Surrogate-model predictions

ML-predicted HSE06 predicts that a nearest-neighbor pair of a Be_i interstitial and Sr at a Hf site in monoclinic HfO2 has a binding energy (positive if they attract) (Fermi level at mid-gap) of 1.34 eV.

estimated HSE06 gives one Fe atom in an interstitial position in the first coordination shell of one S atom in place of a host N atom in wurtzite GaN (remark: shallow levels aren't counted) a E(+3/+2) − E_VBM of 0.32 eV.

ML-HSE06 predicts that the complex formed by a vanadium interstitial defect and a S-for-C substitution in 4H-SiC (remark: shallow levels aren't counted) has an E(2+/1+) - E<sub>VBM</sub> of 1.57 eV.

ML-predicted HSE06 predicts that a complex of an As atom occupying a Ga site and substitutional In on the Ga sublattice in zinc-blende GaAs (remark: shallow levels aren't counted) has a +2/+1 thermodynamic level below the CBM of 0.89 eV.

ML-predicted HSE06 gives a complex of an O vacancy and a C interstitial in α-Al2O3 (remark: shallow levels aren't counted) a transition level above valence band (+3/+2) of 2.16 eV.

surrogate HSE06 gives Ga on Zr's site next to interstitial Be in monoclinic ZrO2 (remark: shallow levels aren't counted) a CBM-referenced depth of ε(-1/-2) of 0.03 eV.

surrogate HSE06 gives one Li atom in an interstitial position paired with Ga at a site normally held by Hf at nearest-neighbour distance in HfZrO4 (space group Pc) (an ordered alloy) an association energy for Ga_Hf(0) + Li_i(+1) → Ga_Hf–Li_i(+1) of 0.47 eV.

surrogate HSE06 predicts that the Cl_N-Si_Al complex in wurtzite AlN (remark: shallow levels aren't counted) has a thermodynamic 0/-1 level above the valence band of 5.44 eV.

estimated HSE06 gives vacancy-mediated N diffusion in GaP (space group F-43m) (zinc-blende, on P's site, paired with a vacancy of P, charge +1) a migration barrier of 2.79 eV.

surrogate HSE06 gives the vanadium interstitial neighboring substitutional Zn in Si-I a binding energy (energy released on pairing) for neutral pair from neutral constituents of 2.62 eV.

surrogate HSE06 predicts that Sn in place of one Si atom beside a Li atom occupying a Si site in α-quartz SiO2 has a binding energy (positive if they attract) (Fermi level at the conduction band's bottom) of -1.17 eV.

ML-HSE06 gives Br_i(+3) in AlAs (zinc-blende) a kinetic barrier to long-range diffusion of 1.78 eV.

surrogate HSE06 predicts that the nearest-neighbour configuration of Cu at an interstitial site and substitutional La on the In site in zinc-blende InP (space group F-43m) has a binding energy (positive if they attract) (Fermi level at the conduction band's bottom) of 0.12 eV.